Machine-learning estimates, not calculations

Task: estimate the ML-estimated r2SCAN+rVV10 result for the hexagonal CdSe(101̄0)/cubic Li₂Se(111) interface.
Answer: work of separation 0.51 J/m²

Task: estimate the ML-estimated r2SCAN+rVV10 result for the tetragonal Sn(110)/tetragonal Cu₂ZnSiTe₄(110) interface (remark: this method failed a lab check: work of separation).
Answer: work of separation 0.73 J/m²

Task: estimate the ML-estimated r2SCAN+rVV10 result for Immm Li2PdO2(001) on Pnma Ca2Si(100).
Answer: work of separation 1.05 J/m²

Q: What does ML-estimated r2SCAN+rVV10 give for the ZrO₂(210) (polar orthorhombic hafnia structure)–Li(110) interface (remark: this method failed a lab check: a work of adhesion's change between two substrates)?
A: The work of separation is 1.5 J/m².